Rough figures, taken from calculations and perturbed at random

Calculations on Mo diffusing interstitially in GaN (gallium nitride) (doubly positive, unpaired electrons: 2) with approximate HSE06 yield a migration barrier in the (0 0 1) plane of 2.01 eV.
Calculations on a W–vacancy defect pair (W_{Hf}–V_{Zr}) in ordered Hf₀.₅Zr₀.₅O₂ [Pc] (compositionally ordered alloy) with approximate HSE06 (remark: v_Zr can rearrange into a lower defect; a level of W_Hf–v_Zr may be missing) yield an association energy for (W_{Hf}–V_{Zr})′′ from W_{Hf}•• + V_{Zr}′′′′ (> 0 is attractive) of 2.03 eV.
Calculations on a complex of Si on the C site and vanadium replacing Si in 4H-SiC [P6₃mc] with approximate HSE06 yield an association energy for (Si_{C}–vanadium_{Si})× from Si_{C}× + vanadium_{Si}× (> 0 is attractive) of 0.83 eV.